Properties predicted by machine learning for possibly hypothetical materials (not simulated directly).

Q: What does ML-r²SCAN+rVV10 with HSE06 band edges give for a Mg-on-Na substitution (Mg(Na)) in disodium selenide (Na2Se) (space group Fm-3m, no. 225) (in the growth limit that most favours this defect) (remark: further charges may be stable)?
A: The ΔHf (EF = E_VBM + Eg/2) is -0.58 eV.

Task: estimate the ML-r²SCAN+rVV10 with HSE06 band edges result for the F vacancy (V(F)) in BaTa2F12 (space group P-1, no. 2) (in the growth limit that most favours this defect) (remark: further charges may be stable).
Answer: ΔHf (EF = E_VBM + Eg/2) -1.26 eV

Q: What does ML-r²SCAN with HSE06 band edges give for the Zn vacancy (V(Zn)) in BaMg3Zn4O8 (space group P21/c, no. 14) (in the growth limit that most favours this defect) (remark: further charges may be stable)?
A: The ΔHf (EF = E_VBM + Eg/2) is 2.42 eV.

Task: estimate the ML model of the study of a defect (r²SCAN, against HSE06's band edges) result for a Mn-on-Sc substitution (Mn(Sc)) in scandium sesquiselenide (Sc2Se3) (space group Fddd, no. 70) (remark: further charges may be stable).
Answer: ΔHf of the defect at EF = E_VBM + Eg/2 in its most favorable growth limit 0.21 eV

Task: estimate the ML-r²SCAN with HSE06 band edges result for interstitial H (H(i)) in BaP2 (space group P21/c, no. 14) (in the growth limit that most favours this defect) (remark: further charges may be stable).
Answer: ΔHf (EF = E_VBM + Eg/2) 1.24 eV

Task: estimate the ML-r²SCAN+rVV10 with HSE06 band edges result for Ba vacancy in Ba2CaAl2N4 (space group C2/m) (in the growth that favours it most) (remark: further charges may be stable).
Answer: ΔHf (EF = E_VBM + Eg/2) 2.57 eV

Task: estimate the ML model of the study of a defect (r²SCAN+rVV10, against HSE06's band edges, with one trapped carrier's self-interaction removed) result for a F-on-Te substitution (F(Te)) in Mg4Te3S (space group Pmm2, no. 25) (remark: further charges may be stable).
Answer: ΔHf of the defect at EF = E_VBM + Eg/2 in its most favorable growth limit 1.17 eV

Task: estimate the ML-r²SCAN with HSE06 band edges result for a Cl-on-S substitution (Cl(S)) in Mg6SeS5 (space group C2/m, no. 12) (in the growth limit that most favours this defect) (remark: further charges may be stable).
Answer: ΔHf (EF = E_VBM + Eg/2) -0.60 eV

Task: estimate the ML model of the study of a defect (r²SCAN, against HSE06's band edges) result for Fe on Zr's site in ZrO2 (space group Pca21) (remark: further charges may be stable).
Answer: ΔHf of the defect at EF = E_VBM + Eg/2 in its most favorable growth limit 0.72 eV

Task: estimate the ML model of the study of a defect (r²SCAN+rVV10, against HSE06's band edges) result for interstitial H (H(i)) in molybdenum sulfoselenide (MoSeS) (space group P63mc, no. 186) (remark: further charges may be stable).
Answer: ΔHf of the defect at EF = E_VBM + Eg/2 in its most favorable growth limit 1.88 eV

Q: What does ML-r²SCAN with HSE06 band edges give for interstitial O in Zn5Ge3O11 (space group P-1) (in the growth that favours it most) (remark: further charges may be stable)?
A: The ΔHf (EF = E_VBM + Eg/2) is 2.83 eV.

Task: estimate the ML model of the study of a defect (r²SCAN+rVV10, against HSE06's band edges) result for interstitial O (O(i)) in MgHg4Te5 (space group I-4m2, no. 119) (remark: further charges may be stable).
Answer: ΔHf of the defect at EF = E_VBM + Eg/2 in its most favorable growth limit 2.25 eV

Task: estimate the ML-r²SCAN with HSE06 band edges result for Pd on Y's site in YOF (space group P4/nmm) (in the growth that favours it most) (remark: further charges may be stable).
Answer: ΔHf (EF = E_VBM + Eg/2) 1.71 eV

Task: estimate the ML-r²SCAN with HSE06 band edges result for the Mo vacancy (V(Mo)) in W3MoSe8 (space group P-6m2, no. 187) (in the growth limit that most favours this defect) (remark: further charges may be stable).
Answer: ΔHf (EF = E_VBM + Eg/2) 3.32 eV

Task: estimate the ML-r²SCAN+rVV10 with HSE06 band edges result for a Dy-on-La substitution (Dy(La)) in Ca2La2Se5 (space group P-3m1, no. 164) (in the growth limit that most favours this defect) (remark: further charges may be stable).
Answer: ΔHf (EF = E_VBM + Eg/2) 0.15 eV

Q: What does ML-r²SCAN with HSE06 band edges give for a F-on-O substitution (F(O)) in beryllium monoxide (BeO) (space group P63mc, no. 186) (in the growth limit that most favours this defect) (remark: further charges may be stable)?
A: The ΔHf (EF = E_VBM + Eg/2) is 0.80 eV.

Q: What does ML-r²SCAN with HSE06 band edges give for a P-on-S substitution (P(S)) in KCu3WS4 (space group P21, no. 4) (in the growth limit that most favours this defect) (remark: further charges may be stable)?
A: The ΔHf (EF = E_VBM + Eg/2) is 0.89 eV.

Task: estimate the ML-r²SCAN+rVV10 with HSE06 band edges result for Ge on Sb's site in Ba5Sb4 (space group Cmce) (in the growth that favours it most) (remark: further charges may be stable).
Answer: ΔHf (EF = E_VBM + Eg/2) 0.23 eV

Task: estimate the ML-r²SCAN+rVV10 with HSE06 band edges result for interstitial H (H(i)) in Ag2CdSnSe3S (space group Cm, no. 8) (in the growth limit that most favours this defect) (remark: further charges may be stable).
Answer: ΔHf (EF = E_VBM + Eg/2) 1.11 eV

Q: What does ML-r²SCAN with HSE06 band edges give for a Ga self-interstitial (Ga(i)) in MgZnGa2Fe2O8 (space group P-1, no. 2) (in the growth limit that most favours this defect) (remark: further charges may be stable)?
A: The ΔHf (EF = E_VBM + Eg/2) is 2.03 eV.

Task: estimate the ML-r²SCAN with HSE06 band edges result for F on O's site in Lu2Si2O7 (space group C2/m) (in the growth that favours it most) (remark: further charges may be stable).
Answer: ΔHf (EF = E_VBM + Eg/2) 0.16 eV

Task: estimate the ML-r²SCAN+rVV10 with HSE06 band edges result for F on Te's site in AgInTeS (space group Cc) (in the growth that favours it most) (remark: further charges may be stable).
Answer: ΔHf (EF = E_VBM + Eg/2) 1.28 eV

Task: estimate the ML-r²SCAN with HSE06 band edges result for a F-on-S substitution (F(S)) in BiGa2S4 (space group P4/nnc, no. 126) (in the growth limit that most favours this defect) (remark: further charges may be stable).
Answer: ΔHf (EF = E_VBM + Eg/2) 1.06 eV

Task: estimate the ML-r²SCAN with HSE06 band edges result for interstitial H in SrBi2Ta2O9 (space group Cmc21) (in the growth that favours it most) (remark: further charges may be stable).
Answer: ΔHf (EF = E_VBM + Eg/2) -0.05 eV